Estimates, from a fitted model

HfCrAlC    ML-estimated elastic constant C11    308 gigapascals
HfP2H6S10    ML-estimated maximum zone-centre phonon frequency    1856 cm⁻¹